Machine-learning estimates, not calculations

When bismuth migration by the interstitial mechanism in SiC (space group F-43m) (3C, charge +1) is calculated with ML-HSE06, the hopping barrier for long-range diffusion is 2.53 eV.